Machine-learning estimates, not calculations

ZnTe, mobile interstitial Se with charge 0, zinc-blende | estimated r2SCAN | diffusion barrier: 0.67 eV
Co (P63/mmc), mobile interstitial N, hcp | surrogate r2SCAN | migration energy: 1.17 eV
SiC (P63mc), O migration by the vacancy mechanism, 4H, on C's site, paired with a vacancy of C, charge -2 | estimated r2SCAN | rate-limiting migration barrier: 3.82 eV
orthorhombic YF3, interstitial Nb atom in the +2 charge state | estimated r2SCAN | migration barrier: 1.74 eV
Si, vacancy-assisted Sb on Si sites (with V_Si) [-2], diamond-cubic | surrogate r2SCAN | hopping barrier for long-range diffusion: 1.33 eV
orthorhombic NiSi, vacancy-assisted C on Ni sites (with V_Ni) | surrogate r2SCAN | long-range migration barrier: 2.08 eV
ZnSe, W substituting Zn and migrating via a Zn vacancy [0], zinc-blende | surrogate r2SCAN | energy barrier for diffusion (excluding formation): 1.92 eV
Cu (Fm-3m), Cu-site S with an adjacent Cu vacancy, fcc | estimated r2SCAN | migration energy: 0.75 eV
LaAlO3 (R-3c), interstitial Pt atoms in charge state 0, rhombohedral | surrogate HSE06 | hopping barrier for long-range diffusion: 1.48 eV
GaAs, vacancy-assisted P on As sites (with V_As), q = -3, zinc-blende | ML-r2SCAN | migration barrier: 2.59 eV
WS2, Ta_i^0, bulk 2H | ML-estimated r2SCAN | migration energy: 1.61 eV
α-Al2O3, Mg interstitial in charge state 0 | ML-HSE06 | hopping barrier for long-range diffusion: 1.94 eV
BAs, vacancy-mediated Ca_B (V_B partner) in the 0 charge state, zinc-blende | ML-HSE06 | migration barrier: 3.84 eV
Au (Fm-3m), Ag migration by the vacancy mechanism, fcc, on Au's site, paired with a vacancy of Au | ML-estimated r2SCAN | long-range migration barrier: 0.84 eV
AlN (P63mc), vacancy-mediated Ni_Al (V_Al partner) in the -2 charge state, wurtzite | estimated r2SCAN | migration barrier: 2.39 eV
Mo (Im-3m), I migration by the vacancy mechanism, bcc, on Mo's site, paired with a vacancy of Mo | ML-predicted r2SCAN | long-range migration barrier: 1.7 eV
Ag (Fm-3m), Zr migration by the vacancy mechanism, fcc, on Ag's site, paired with a vacancy of Ag | ML-predicted r2SCAN | long-range migration barrier: 0.73 eV
ZrO2, interstitial Cr atoms with charge +2, tetragonal | ML-HSE06 | migration energy: 2.08 eV
wurtzite GaN, interstitial P atom, q = +5 | ML-predicted r2SCAN | kinetic barrier to long-range diffusion: 2.37 eV
zinc-blende InP, H interstitial carrying total charge -1 | estimated r2SCAN | hopping barrier for long-range diffusion: 1.09 eV
diamond, +3 state of Cr atom at an interstitial site | ML-predicted r2SCAN | migration barrier: 2.42 eV
GaP (F-43m), migration of interstitial W, zinc-blende, charge +1 | estimated r2SCAN | migration barrier: 1.03 eV
BN, substitutional Ge on the B sublattice diffusing with a B vacancy with charge -2, zinc-blende | ML-HSE06 | kinetic barrier to long-range diffusion: 3.65 eV
BeO, Zr_Be-V_Be pair [0], wurtzite | ML-r2SCAN | rate-limiting migration barrier: 2.45 eV
ZnS (F-43m), Al migration by the interstitial mechanism, zinc-blende, charge +1 | ML-estimated HSE06 | migration barrier: 1.05 eV
CdTe, O_Te + V_Te complex in the -2 charge state, zinc-blende | ML-estimated r2SCAN | migration barrier: 1.82 eV
yttrium(III) oxide (Ia-3), interstitial vanadium diffusion, bixbyite, 3+ charge state | estimated HSE06 | migration barrier: 2.03 eV
Ge (Fd-3m), Sn hopping via vacancies, diamond-cubic, on Ge's site, paired with a vacancy of Ge, charge +1 | surrogate HSE06 | migration barrier: 1.22 eV
TiC, Re(Ti) diffusing via V(Ti), rock-salt | ML-r2SCAN | diffusion barrier: 5.1 eV
GeO2 (P42/mnm), Pd on interstitial sites carrying total charge +3, rutile | estimated r2SCAN | migration enthalpy: 1.27 eV
Ta, Ta-site Mg with an adjacent Ta vacancy, bcc | ML-predicted r2SCAN | migration energy: 0.77 eV
TiO2, Y_Ti-V_Ti pair with charge -5, anatase | estimated HSE06 | migration energy: 2.28 eV